* Fm-3m RbCl(100) on P-3m1 TiS2(0001): ML-r2SCAN+rVV10 with HSE06 band edges valence offset (film less substrate) -1.07 eV
* orthorhombic Ca2CdBiSb in Cmc2_1: ML-HSE06 hybrid DFT predicted band gap 0.65 eV